Rb2MgSe3 (Cc), (010) surface
functional: ML-r²SCAN+rVV10
E<sub>vac</sub> − E<sub>VBM</sub>: 3.9 eV

TiO<sub>2</sub> (10-11) (No. 152)
functional: ML-r2SCAN
E<sub>vac</sub> − E<sub>VBM</sub>: 8.0 eV

Ac<sub>2</sub>KSbTe<sub>2</sub> (0001) (No. 164)
functional: ML-r²SCAN+rVV10
E<sub>vac</sub> − E<sub>VBM</sub>: 2.2 eV

MgGa2C2 (R-3m), (10-14) surface
functional: ML-r2SCAN
E<sub>vac</sub> − E<sub>VBM</sub>: 3.8 eV

Cr<sub>2</sub>Zn<sub>3</sub>O<sub>6</sub> (001) (No. 139)
functional: ML-r2SCAN
E<sub>vac</sub> − E<sub>VBM</sub>: 4.3 eV

TiCsON (100) (No. 61)
functional: ML-r²SCAN+rVV10
E<sub>vac</sub> − E<sub>VBM</sub>: 2.5 eV

C<sub>15</sub>H<sub>17</sub>ClO (110) (No. 4)
functional: ML-r²SCAN+rVV10
E<sub>vac</sub> − E<sub>VBM</sub>: 5.4 eV

HgTe (F-43m), (111) surface
functional: ML-r2SCAN
E<sub>vac</sub> − E<sub>VBM</sub>: 5.2 eV